Values estimated by a neural network for possibly hypothetical materials:

compound & theory & remark & interfacial cleavage energy [J m-2] \\
\hline
rock salt-structured SrO(001)/CuAu(101) interface & ML-r²SCAN+rVV10 & this method failed a lab check & 0.9 \\